# Estimates from a network trained on simulations for materials that may not exist (not calculations)

Calculations on the (310) surface of CrYSO₆ (space group I4₁md, tetragonal) (from the bulk band edges) with ML-r2SCAN+U yield an IP of 6.4 eV.
With ML-r²SCAN, we obtain for the (001) surface of lanthanum arsenate (LaAsO₄) (space group P2₁/c, monoclinic) (from the bulk band edges) an IP of 7.7 eV.
Calculations on the (001) surface of manganese pyrovanadate (Mn₂V₂O₇) (space group P-1, triclinic) (from the bulk band edges) with ML-r2SCAN+U yield an IP of 6.1 eV.
Calculations on the (001) surface of SnBa₃O₅ (space group P4/ncc, tetragonal) (from the bulk band edges) with ML-r²SCAN yield an IP of 2.5 eV.
With ML-HSE06, we obtain for the (103) surface of Ag₃VHf₂Te₃O₁₈ (space group I4mm, tetragonal) (from the bulk band edges) an IP of 7.3 eV.
With ML-r2SCAN+U, we obtain for the (4-2-23) surface of FeMnO3 (space group R-3) (from the bulk band edges) an IP of 5.8 eV.
With ML-HSE06, we obtain for the (100) surface of Co₂NiSrF₈ (space group P2/m, monoclinic) (from the bulk band edges) an IP of 7.4 eV.
With ML-HSE06, we obtain for the (001) surface of AgLaSrS₃ (space group C2/m, monoclinic) (from the bulk band edges) an IP of 5.1 eV.
Calculations on the (110) surface of Ag₃AlRb₂FrF₉ (space group Fm-3m, cubic) (from the bulk band edges) with ML-HSE06 yield an IP of 6.8 eV.
With ML-r²SCAN, we obtain for the (010) surface of erbium pyrogermanate (Er₂Ge₂O₇) (space group C2/m, monoclinic) (from the bulk band edges) (remark: 4f levels left out) an IP of 6.3 eV.
Calculations on the (0001) surface of Al2Ni3Mo3N8 (space group P63/mmc) (from the bulk band edges) with ML-HSE06 yield an IP of 4.5 eV.
Calculations on the (11-20) surface of Ba₇SiB₆O₁₈ (space group R-3, rhombohedral) (from the bulk band edges) with ML-HSE06 yield an IP of 4.5 eV.
Calculations on the (100) surface of SnMg₂Ba₂As₂O₁₁ (space group P2₁, monoclinic) (from the bulk band edges) with ML-r²SCAN yield an IP of 5.8 eV.
With ML-HSE06, we obtain for the (010) surface of Cs3AsO4 (space group Pnma) (from the bulk band edges) an IP of 4.9 eV.
With ML-r²SCAN, we obtain for the (100) surface of HfGa₂O₅ (space group Cmc2₁, orthorhombic) (from the bulk band edges) an IP of 7.2 eV.
With ML-HSE06, we obtain for the (001) surface of calcium metasilicate (CaSiO₃) (space group P2₁/c, monoclinic) (from the bulk band edges) an IP of 7.4 eV.
With ML-r2SCAN+U, we obtain for the (13-1) surface of Sr₂MnP₂O₈ (space group P2₁/c, monoclinic) (from the bulk band edges) an IP of 5.6 eV.
With ML-HSE06, we obtain for the (001) surface of bismuth indate (BiInO₃) (space group Pnma, orthorhombic) (from the bulk band edges) an IP of 6.0 eV.
With ML-HSE06, we obtain for the (011) surface of MnZrSb₂O₆ (space group P-1, triclinic) (from the bulk band edges) an IP of 5.6 eV.
With ML-r²SCAN, we obtain for the (100) surface of double perovskite ReSr₂LiO₆ (space group I4/m, tetragonal) (from the bulk band edges) an IP of 6.4 eV.
Calculations on the (310) surface of SnTi₇O₁₆ (space group P1, triclinic) (from the bulk band edges) with ML-r²SCAN yield an IP of 7.7 eV.
With ML-r²SCAN, we obtain for the (01-15) surface of SnGaCo₃S₂ (space group R-3m, rhombohedral) (from the bulk band edges) an IP of 4.8 eV.
With ML-r²SCAN, we obtain for the (130) surface of BiPr₂LaO₄I₄ (space group P4₂/m, tetragonal) (from the bulk band edges) (remark: 4f levels left out) an IP of 6.1 eV.
With ML-r²SCAN, we obtain for the (102) surface of BeCu₂GeS₄ (space group I-42m, tetragonal) (from the bulk band edges) an IP of 5.4 eV.